Machine-learning estimates for possibly hypothetical materials (not simulated directly):

Q: What does ML-r²SCAN+rVV10 with HSE06 band edges give for C on the As site (CAs) in orthorhombic Sr3AlAs3 in Cmce (remark: further charges may be stable)?
A: The transition level above valence band (0/-1) is 0.46 eV.

Q: What does ML-r2SCAN meta-GGA give for a (103) slab of tetragonal Rh5SnP in P4/mmm?
A: The surface energy is 1.79 J/m2.

Task: estimate the ML model of a learned potential result for amorphous Si97Al3 oxynitride with 35% N.
Answer: density 2.58 g/cm³

Task: estimate the ML-r2SCAN meta-GGA result for Y3PdPt2Sn3 in P312.
Answer: plasma frequency 2.85 eV

Q: What does ML-r²SCAN with HSE06 band edges give for the O self-interstitial (O_i) in triclinic Zr3O5(TeO3) in P-1 (remark: further charges may be stable)?
A: The transition level above valence band (0/-1) is 1.65 eV.

Task: estimate the ML-r2SCAN meta-GGA result for Zr5H6Al in Immm.
Answer: energy of formation -0.51 eV/atom

Q: What does ML-r²SCAN+rVV10 with HSE06 band edges give for Cu(111)/Sc2O3(110)?
A: The electron barrier is 2.40 eV.

Q: What does ML-r2SCAN meta-GGA give for YNiGa6 in P4/mmm?
A: The energy of formation is -0.43 eV/atom.

Q: What does ML-r2SCAN meta-GGA give for cubic SbSe in Fm-3m?
A: The phonon-limited resistivity at 300 K is 23.7 μΩ cm.

Q: What does ML-r2SCAN meta-GGA give for a (-111) slab of triclinic SrLi4SiO6 in P-1?
A: The surface energy is 0.76 J/m2.

Task: estimate the ML-r²SCAN with HSE06 band edges result for a Fe-site vacancy (VFe) in monoclinic Li4CoFeS4 in Cm (at the chemical potential limit most favorable to the defect) (remark: further charges may be stable).
Answer: formation energy with Fermi level in mid gap 1.02 eV

Q: What does ML-r2SCAN meta-GGA give for YLiCaTe3 in R3m?
A: The predicted band gap is 1.39 eV.

Task: estimate the ML-r2SCAN meta-GGA result for the manganese–selenium anti-site defect pair in hexagonal MnSe in P63/mmc (charge: 0).
Answer: energy to exchange two nearby atoms 8.14 eV

Task: estimate the ML-r²SCAN+U result for RbNiIrF6 in P-31c.
Answer: shear modulus 14.0 GPa

Q: What does ML-r²SCAN with hybrid band edges give for amorphous Zr0.8Ti0.2O2 on monolayer MoTe2 (remark: a learned potential made the glass; this method failed a lab check)?
A: The electron barrier is 0.93 eV.

Q: What does ML-r²SCAN+rVV10 give for 1:2 ordered perovskite Ba3MgNb2O9(10-12)/half-Heusler TaRuSb(110) (remark: this method failed a lab check)?
A: The work of separation is 1.70 J/m².

Q: What does ML-r²SCAN+U give for orthorhombic SrFe5OsO11 in Pnma (at T = 300 K)?
A: The isotopically pure lattice thermal conductivity is 3.7 W/(m K).

Q: What does ML-r²SCAN and PBEsol+U give for Cs6Ra3Fe2O9 in Fdd2?
A: The electronic permittivity is 4.18.

Q: What does ML-r2SCAN meta-GGA give for amorphous Al57Mo30Hf13 oxide (remark: a learned potential made the glass)?
A: The static dielectric constant is 11.4.

Q: What does ML-r²SCAN+rVV10 give for a (11-20) slab of rhombohedral KBrO3 in R3m?
A: The ionization energy is 6.72 eV.

Q: What does ML-r²SCAN with HSE06's shift give for amorphous Ti69Hf18Mo10Si3 oxide (remark: a learned potential made the glass; this method failed a lab check)?
A: The predicted Tauc gap is 3.98 eV.

Task: estimate the ML-r²SCAN+rVV10 result for tetragonal Ga2AlP3 in I-4m2.
Answer: mean electron mass 0.36 m_e

Q: What does ML-r²SCAN+rVV10 give for hexagonal SrAgP(0001)/cubic GaN(110) (remark: this method failed a lab check)?
A: The work of separation is 1.13 J/m².

Task: estimate the ML-r²SCAN with hybrid band edges result for amorphous Mg0.5Si0.5O1.09N0.27 on GaN (remark: a learned potential made the glass; this method failed a lab check).
Answer: electron barrier 2.53 eV

Q: What does ML-DFT (PBEsol) give for orthorhombic Ba2BeGeSi2 in Fmmm?
A: The phonon-limited resistivity at 300 K is 76 μΩ cm.

Q: What does ML-r²SCAN+rVV10 give for orthorhombic Ca3P2 in Pnma (remark: without LO-TO splitting)?
A: The top optical phonon is 314 cm-1.

Q: What does ML-r²SCAN+rVV10 with HSE06 band edges give for TiS3 monolayer contacted by RuAl(110) (remark: this method failed a lab check)?
A: The electron barrier is 0.04 eV.

Task: estimate the ML-r²SCAN+rVV10 result for P21212 Pd7Se4(110) on Fd-3m CoAl2O4(110) (remark: this method failed a lab check).
Answer: work of separation 1.16 J/m²

Task: estimate the ML-r2SCAN meta-GGA result for a (10-1) slab of monoclinic RbCuVHf3 in P21/m.
Answer: surface energy 0.38 J/m2

Task: estimate the ML-r²SCAN+rVV10 result for Cr(110)/Sn-terminated CaSnO3(010) (remark: this method failed a lab check).
Answer: work of separation 3.23 J/m²

Q: What does ML-r²SCAN+rVV10 with HSE06 band edges give for PbFCl-type LaSF(001) with an antifluorite Na2O(111) overlayer, lattice match 2?
A: The valence offset (film less substrate) is 1.59 eV.

Q: What does ML-r2SCAN meta-GGA give for the W5Si3/Si(001) interface, with segregated Zr?
A: The interface energy is 1.11 J/m².